# Predictions of a model fitted to DFT for possibly hypothetical materials (not first-principles results)

Crystal	Space group	Functional	Estimated band gap [eV]
Au₃HgAg₇Yb₃I₂₀	P1̄	ML-r²SCAN+rVV10	0.00